GdYO3 [Pnma] | ML-r2SCAN+U (remark: without LO-TO splitting) | ω_max(Γ): 629 cm⁻¹
Ba3SrMg2W2O12 [R-3m] | ML-r2SCAN (remark: without LO-TO splitting) | ω_max(Γ): 848 cm⁻¹